crystal	space group	method	direct absorption edge (α = 1 μm⁻¹) [eV]
Mg2SnO2Se2	I4/mmm	ML-r²SCAN shifted to the HSE06 gap	1.67
rhombohedral BiNi2SbO6	R3, no. 146	ML-r²SCAN+U shifted to the HSE06 gap	3.82
Ba3Hf2Sb2Se10	Cmcm	ML-r²SCAN+rVV10 shifted to the HSE06 gap	1.51
triclinic MgZn4(S2O4)(S2O5)2(SO3)2	P1, no. 1	ML-r²SCAN shifted to the HSE06 gap	4.29
monoclinic C6H8I2N4	C2/c, no. 15	ML-r²SCAN+rVV10 shifted to the HSE06 gap	3.67
rhombohedral Rb4Li2SbAs	R3, no. 146	ML-r²SCAN+rVV10 shifted to the HSE06 gap	1.55
Al2SnSe4	Cmcm	ML-r²SCAN+rVV10 shifted to the HSE06 gap	2.37
Ag2HfCl5F	I4mm	ML-r²SCAN+rVV10 shifted to the HSE06 gap	4.62
tetragonal GeAs4	P4_12_12, no. 92	ML-r²SCAN shifted to the HSE06 gap	1.37
trigonal KPbInCl6	P-31c, no. 163	ML-r²SCAN+rVV10 shifted to the HSE06 gap	4.92
orthorhombic Tl2MnSb2	Ibam, no. 72	ML-r²SCAN+rVV10 shifted to the HSE06 gap	0.91
Cs2TlInF6	Fm-3m	ML-r²SCAN shifted to the HSE06 gap	5.85
trigonal Cs3BiSb2O6	P-3m1, no. 164	ML-r²SCAN shifted to the HSE06 gap	2.26
monoclinic Rb3CrF6	C2/m, no. 12	ML-r²SCAN+U shifted to the HSE06 gap	7.76
monoclinic KZrO3(IO3)	P2_1/c, no. 14	ML-r²SCAN shifted to the HSE06 gap	4.69
monoclinic C19H16ClTbO3	P2_1, no. 4	ML-r²SCAN+rVV10 shifted to the HSE06 gap	3.95
trigonal TlTa3O6(SO3)2	P-3m1, no. 164	ML-r²SCAN shifted to the HSE06 gap	4.45
trigonal Na3TmV2O8	P-3m1, no. 164	ML-r²SCAN shifted to the HSE06 gap	5.14
tetragonal AgZn2InS4	I-42m, no. 121	ML-r²SCAN shifted to the HSE06 gap	2.27
monoclinic Fr5Li2Si5Au3Se15	C2/m, no. 12	ML-r²SCAN+rVV10 shifted to the HSE06 gap	3.20
monoclinic CaSbO2Br	P2_1/m, no. 11	ML-r²SCAN shifted to the HSE06 gap	4.61
orthorhombic Sr2MgSbAs	Cmc2_1, no. 36	ML-r²SCAN+rVV10 shifted to the HSE06 gap	1.82
trigonal Rb6TeS2	P31m, no. 157	ML-r²SCAN+rVV10 shifted to the HSE06 gap	2.74
trigonal BaPdTeS6	P312, no. 149	ML-r²SCAN shifted to the HSE06 gap	1.72